Properties predicted by machine learning (not simulated directly):

a-ZrO₂–crystalline Ti₃HfC₄ interface | ML-r2SCAN (remark: a learned potential made the glass; this method failed a lab check) | effective work function: 4.65 eV
Rb2TcF6 (space group P-3m1) | ML-r2SCAN (remark: without LO-TO splitting) | maximum zone-center phonon frequency (no LO-TO splitting): 600 cm⁻¹
GeTe₂ (germanium ditelluride) (space group Fdd2) | ML-r2SCAN | ΔEf: -0.03 eV per atom
R3̄m Bi₂Te₃(0001) deposited on Fm3̄m NaCl(110) | ML-r2SCAN+rVV10 (remark: this method failed a lab check) | ideal work of separation: 0.22 J m-2
O₆Sr₂TeZn (space group C2/m) | ML-r2SCAN+rVV10 | ΔEf: -2.30 eV per atom
Ni₂HfO₅ (nickel hafnium oxide) (space group P1̄) | ML-r2SCAN+U | ΔEf: -1.97 eV per atom
LiMg2O2F (space group P-3m1) | ML-r2SCAN+U | estimated band gap Eg: 5.62 eV
HfBaN₂ (hafnium barium nitride) (space group P4/mmm), (110) face | ML-RPBE | RPBE adsorption energy of H: -0.31 eV
Fe₄CoGe (iron cobalt germanide) (space group P4/mmm), (110) face | ML-r2SCAN | WF: 4.69 eV
Sc3Ni3PoTe7 (space group Pm) | ML-r2SCAN | ΔEf: -0.79 eV per atom
AgGaO₂ (silver gallium oxide) (space group R3̄m), at 300 K | ML-r2SCAN | lattice thermal conductivity κl in the absence of isotopic disorder: 23.8 W/(m·K)
C₂HO₂Br₃ (space group C2/c) | ML-HSE06 | estimated band gap Eg: 4.88 eV
amorphous Sb42S47Te11 | ML-r2SCAN with HSE06's shift (remark: a learned potential made the glass; this method failed a lab check) | estimated Tauc gap: 1.31 eV
interface of Ga₀.₅In₀.₅As with In₀.₉₃₇₅Ga₀.₀₆₂₅As₀.₃₁₂₅P₀.₆₈₇₅, strained to In₀.₃₇₅Ga₀.₆₂₅As (001) | ML-HSE06 with spin–orbit coupling (remark: this method failed a lab check) | VBO (first layer − the second layer): 0.24 eV
amorphous Ge₀.₆₉Zr₀.₁₇Ti₀.₀₈Al₀.₀₆O₁.₉₇ | ML-r2SCAN+rVV10 (remark: a learned potential made the glass) | mass density ρm: 4.02 g/cc
AlGaAs₂(001) with a Pt₂Ge overlayer | ML-r2SCAN | interfacial energy γ: 0.23 J m-2
Mg2ZrTiO6 (space group P4mm) | ML-r2SCAN, without spin-orbit coupling, over all directions | CBM effective mass: 1.53 mₑ
RbNa3Si2As2 (space group C2), temperature: 300 | ML-r2SCAN+rVV10 | κL (avg., isotopically pure, 300 K, r2SCAN-BTE): 0.80 W/(m·K)
amorphous Ge₀.₄₉Se₀.₁₂S₀.₃₉ | ML-r2SCAN+rVV10 (remark: a learned potential made the glass) | Young modulus: 32.7 GPa
Gd₃CuAlO₇ (gadolinium copper aluminum oxide) (space group P6₃) | ML-r2SCAN | bulk elastic modulus: 135 GPa
Nb₆O (niobium oxide) (space group P1̄), (001) face | ML-r2SCAN | surface energy: 2.18 J m-2
GeO₉Zn₃Zr₂ (space group C2/c), Ti_Zr defect | an ML model of the study of a defect (r2SCAN, against HSE06's band edges, with one trapped carrier's self-interaction removed) (remark: further charges may be stable) | defect formation energy at mid-gap under the most favorable growth conditions: 0.48 eV
InSi3N5 (space group Imm2), (001) surface | ML-r2SCAN | surface energy: 2.00 J m-2
Y5Tl2Ni5Pd12 (space group Fmmm) | ML-r2SCAN | plasma frequency: 2.70 eV